Calculated results with some random noise added

Calculations on an extra, interstitial O atom next to an O atom at an interstitial site in α-Al2O3 with approximate HSE06 yield an energy released by the reaction O_i(0) + O_i(0) → O_i–O_i(0) of 0.48 eV. Calculations on a single F interstitial directly beside Au on the Si sublattice in diamond cubic Si (Fd-3m) with approximate HSE06 yield a binding energy (positive if they attract) (Au_Si(0) + F_i(+1) → Au_Si–F_i(+1)) of 0.69 eV.